Estimates for ideal, clean interfaces

Calculations on the CoGe2(110) (Cmce)/Pt(110) (Fm-3m) interface with ML-r2SCAN+rVV10 yield a work of separation of 4.08 J/m².
Calculations on the InOF(011) (Fddd)/ErAuSn(110) (F-43m) interface with ML-r2SCAN+rVV10 yield a work of separation of 2.06 J/m².
Calculations on the AlSb(110) (F-43m)/AlP(110) (F-43m) interface with ML-r2SCAN+rVV10 yield a work of separation of 0.86 J/m².
Calculations on the Pt2Si(101) (I4/mmm)/TaN(10-10) (P-6m2) interface with ML-r2SCAN+rVV10 yield a work of separation of 1.37 J/m².
Calculations on the Pd3B(010) (Pnma)/LaAlO3(0001) (R-3c) interface with ML-r2SCAN+rVV10 (remark: this method failed a lab check: work of separation) yield a work of separation of 1.24 J/m².
With ML-r2SCAN+rVV10, we obtain for the V3Sb(110) (Pm-3n)/CaAg(001) (Cmcm) interface a work of separation of 2.4 J/m².
Calculations on the Y4C5(010) (Pbam)/Rh(100) (Fm-3m) interface with ML-r2SCAN+rVV10 yield a work of separation of 4.11 J/m².
With ML-r2SCAN+rVV10, we obtain for the TiTc(110) (Pm-3m)/Cu2SnS3(010) (Cc) interface (remark: this method failed a lab check: work of separation) a work of separation of 3.11 J/m².
Calculations on I4/mmm Ba2SnO4(001) on F-43m BeSe(100) with ML-r2SCAN+rVV10 yield a work of separation of 1.16 J/m².
With ML-r2SCAN+rVV10, we obtain for the Au(111) (Fm-3m)/CaSnF6(11-20) (R-3) interface (remark: this method failed a lab check: work of separation) a work of separation of 0.38 J/m².
With ML-r2SCAN+rVV10, we obtain for the LaGa2(10-11) (P6/mmm)/HfB2(0001) (P6/mmm) interface a work of separation of 3.26 J/m².
Calculations on the AgCoO2(10-10) (P63/mmc)/Sr4P2O(110) (I4/mmm) interface with ML-r2SCAN+rVV10 yield a work of separation of 1.01 J/m².